Estimates, from a fitted model

For each compound: ML-estimated Young's modulus [gigapascals]; ML-estimated total thermal conductivity [W/m·K]; ML-estimated enthalpy of formation from the elements [eV/atom]
Hg5NbSmTaTiZr, 120 12 -0.24
Ti5.9Li0.1AgSiC4, 260 17 -0.8
tantalum dihydride, 180 39 -0.16
Al4BeCo2, 220 22 -0.41
ErAl3C3, 300 10 -0.50
Pt2MoMn4, 200 10 -0.33
SmAgGe, 130 2.0 -0.68
Mg2.98Sb2Y0.02, 40 1.6 -0.49
Ta0.432Nb0.108Fe0.37Al0.09, 250 10 -0.19
ScFeGe0.8P0.2, 180 3.5 -0.71
Ce0.59W0.41C, 210 7.2 -0.44
Ti0.68Mn0.32B1.97 (No. 191), 516 53 -0.8
Cl4MoNS4Y3, 56 1.3 -1.9
V0.7Ta0.3, 120 14 -0.10
Ta0.87V0.13C, 516 26 -0.70
Ni2P2TiZn, 200 2.9 -0.77
VC0.9N0.1, 430 23 -0.58
Sc3Cu0.75O0.25N0.88 (Pm-3m), 180 3.7 -1.3
Ba0.92Ni4Sb8.67Sn3.33 (Im-3), 110 14 -0.33
Fe2GaMo, 230 15 -0.14
n = 2 Ruddlesden–Popper phase Al2O7Pr2Sr, 250 3.8 -3.6
TaC0.882O0.098 (Fm-3m), 460 31 -0.8
Ti0.96Mo0.04C, 460 36 -1.0
Tb6EuMoO13, 180 1.9 -3.5
fluorine, 9 2.3 -0.22
Mn0.8Ni0.2, 180 15 -0.11
FeGe4P4, 170 5.0 -0.22
Nb0.04Cr0.96Ir, 410 32 -0.19
O11Pb2S2V2, 68 1.5 -1.8
Ce2GeO2, 110 3.1 -2.8
W0.86Re0.14, 410 50 -0.02
PrCu2.2Si1.43Ge0.57, 160 35 -0.56